compound & theory & remark & conduction band offset of the second layer with respect to the first layer [eV] \\
\hline
InGaAs (93.75% In)–In0.625Al0.375As0.875P0.125 heterointerface, (001) orientation, at the in-plane lattice constant of InP & ML-HSE06 with spin–orbit coupling & this method failed a lab check & 0.57 \\